compound & theory & remark & estimated Tauc gap [eV] \\
\hline
amorphous Si81Cu16Ge3 oxide & ML-r²SCAN with HSE06's shift & a learned potential made the glass; this method failed a lab check & 5.07 \\